Surrogate-model predictions

formula; theory; remark; work of separation [J/m²]
NiSi2(111)/Ni(100) stack; estimated r2SCAN+rVV10; -; 3.94
Nb2B3(111)/SrCaSn(001) stack; estimated r2SCAN+rVV10; this method failed a lab check: work of separation; 1.78
Al3Sc(111) on MgCO3(10−14) (calcite structure); estimated r2SCAN+rVV10; this method failed a lab check: a work of adhesion's change between two substrates; 0.5
CoGa3(001)/NdSb(100) stack; estimated r2SCAN+rVV10; -; 1.87
MoC(10-10)/SrTiO3(110) stack; estimated r2SCAN+rVV10; this method failed a lab check: work of separation; 1.31
Sn(100)/La2SiO5(−101) interface; estimated r2SCAN+rVV10; this method failed a lab check: a work of adhesion's change between two substrates; 0.52
TiAl3(112)/SnWO4(010) stack; estimated r2SCAN+rVV10; this method failed a lab check: work of separation; 0.91
V2AlC(0001)/Nb5Ge3(101) stack; estimated r2SCAN+rVV10; -; 4.67
NdTe(100)/LaBr3(11-20) stack; estimated r2SCAN+rVV10; this method failed a lab check: work of separation; 0.5
tetragonal MoO2(101)/Hf(0001) stack; estimated r2SCAN+rVV10; -; 4.44
Cu2SiS3(010)/Sr2NBr(10-11) stack; estimated r2SCAN+rVV10; -; 0.61
Pa-3 CuS2(110) on F-43m CdTe(110); estimated r2SCAN+rVV10; this method failed a lab check: work of separation; 0.34
YZn(100)/Ni3N(11-21) stack; estimated r2SCAN+rVV10; -; 3.91
P63/mcm Ti5Si3(0001) on Fm-3m Ni(111); estimated r2SCAN+rVV10; -; 4.39
P63/mmc AlTi4N3(0001) on P21/m ZrTe3(001); estimated r2SCAN+rVV10; -; 2.38
MgGeAs2(001)/AgAlO2(10-10) stack; estimated r2SCAN+rVV10; -; 1.09